ML estimates for possibly hypothetical materials (not first-principles results):

When the In (101)–CaWO<sub>4</sub> (112) interface is calculated with ML-r²SCAN+rVV10 with HSE06 band edges, the Φ<sub>Bn</sub> is 1.05 eV.
When Ba5Pt2Se9 (P321) is calculated with ML-DFT (r2SCAN), the m<sub>e</sub>* is 1.08 m₀.
When amorphous 54.4SiO<sub>2</sub>–18.3Ta<sub>2</sub>O<sub>5</sub>–27.2HfO<sub>2</sub> (mol%) is calculated with ML-r²SCAN+rVV10 (remark: a learned potential made the glass), the ρ is 5.33 g/cm³.
We ran ML-DFT (r2SCAN) on Pr<sub>3</sub>Nd<sub>3</sub>S<sub>4</sub>N<sub>3</sub>F (Pnma) and found that its effective mass (holes) is 1.72 m₀.
When ZnBe<sub>2</sub>O<sub>3</sub> (Cmc2<sub>1</sub>) is calculated with ML-r²SCAN+rVV10, the modulus of elasticity in shear is 110 GPa.
When SbOCl (C2/m) is calculated with ML-r²SCAN+rVV10, the m<sub>e</sub>* is 0.56 m₀.
When Ta<sub>16</sub>B<sub>15</sub> (C2) is calculated with ML-r²SCAN, from the Fermi surface, the average plasma frequency ω<sub>p</sub> is 2.87 eV.
When Y<sub>3</sub>CrIn<sub>3</sub>Te<sub>9</sub> (P-1) is calculated with ML-hybrid DFT (HSE06), the estimated bandgap energy is 0.00 eV.
When a dilute Nb impurity in Se (P6<sub>3</sub>/mmc) is calculated with ML-DFT (r2SCAN), the enthalpy of solution from the pure element is -1.45 eV.
We ran ML-hybrid DFT (HSE06) on the (11-20) facet of BaSn<sub>2</sub>O<sub>6</sub> (P-31m) (from the bulk band edges) and found that its ionization energy is 7.86 eV.
We ran ML-r²SCAN with hybrid band edges on a-Be<sub>0.8</sub>Sn<sub>0.2</sub>O<sub>1.2</sub> on top of single-layer MoS<sub>2</sub> (remark: a learned potential made the glass; this method failed a lab check) and found that its conduction band offset (CBO, barrier for electrons) is 1.48 eV.
We ran ML-r²SCAN+rVV10 on bilayer Li2SO3 (remark: this method failed a lab check) and found that its work of separation W<sub>sep</sub> is 0.253 J m⁻².
We ran ML-r²SCAN+rVV10 with HSE06 band edges on the single-layer ZrSe<sub>2</sub>/TiN (100) interface (remark: this method failed a lab check) and found that its Φ<sub>Bn</sub> is 0.18 eV.
When Mo<sub>2</sub>TaSi (P2/m) is calculated with ML-DFT (r2SCAN), the Drude plasma frequency is 4.35 eV.
When amorphous 64GeO<sub>2</sub>–24ZrO<sub>2</sub>–12SiO<sub>2</sub> (mol%) is calculated with ML-DFT (r2SCAN) (remark: a learned potential made the glass), the static dielectric constant is 8.3.
We ran ML-DFT (r2SCAN) on ordered LaGa<sub>0.125</sub>Al<sub>0.875</sub>O<sub>3</sub> (Pm-3m) and found that its m<sub>e</sub>* is 0.63 m₀.